{"compound": "Ti5Ga2Ge5Sb6", "space_group": "Cmcm, #63", "method": "ML-r2SCAN meta-GGA", "compression modulus [GPa]": 101}